README: all listed values are machine-learned estimates of what the stated method would give and should not be cited as calculations or measurements. Some random noise has been added.

ML-predicted DFT-r2SCAN interface segregation energy (referenced to the dopant inside the semiconductor, negative if the best interface site attracts it) for interstitial boron at the interface between PtSi (MnP type) and SiGe(110) (remark: an idealized interface): -3.0 eV.
What does ML-predicted DFT-r2SCAN give for the interfacial segregation energy of substitutional boron at an interface site in the EuSi2/Ge(110) stack (remark: an idealized interface)? -1.2 eV.
Entry for the Al_i defect at the interface that Si(001) forms with CaGe (CrB type) (remark: an idealized interface): ML-predicted DFT-r2SCAN interface segregation energy (lowest-energy interface site minus semiconductor bulk site) = -1.3 eV.
The ML-predicted DFT-r2SCAN result for the segregation energy (dopant energy at the best interface site minus that inside the semiconductor) of Mo3Si on Ge(001) with the silicon-on-Ge substitution at the interface (remark: an idealized interface) is about -0.6 eV.
The segregation energy per atom (most stable interface position minus a position inside the semiconductor) that ML-predicted DFT-r2SCAN assigns to a substitutional bismuth atom at the boundary between SiGe(001) and a film of Cr3Si (remark: an idealized interface) is -1.3 eV.
Property: interface segregation energy (lowest-energy interface site minus semiconductor bulk site); system: the Hf_i defect at the Pd/Si(001) interface (remark: an idealized interface); ML-predicted DFT-r2SCAN value: -2.9 eV.
Property: dopant segregation energy; system: a single platinum interstitial in the interfacial region of Ru2Si/Ge(110) (remark: an idealized interface); ML-predicted DFT-r2SCAN value: -2.28 eV.
The ML-predicted DFT-r2SCAN number for the dopant segregation energy (best interface site relative to the semiconductor interior, negative if the interface is preferred) of an extra fluorine atom between lattice sites at the Zn (hcp)/Si(110) interface (remark: an idealized interface) is -1.8 eV.
For an interface between Er5Si3 and SiGe(001) containing the antimony-on-Si substitution (remark: an idealized interface), the bulk-to-interface transfer energy (dopant energy at the best interface site minus that in the semiconductor) expected from ML-predicted DFT-r2SCAN is about -2.6 eV.
For the phosphorus-on-Si substitution located at the Si(111)/YRh boundary (remark: an idealized interface), ML-predicted DFT-r2SCAN gives the dopant segregation energy (positive if the dopant prefers the semiconductor interior to every interface site) as -1.03 eV.
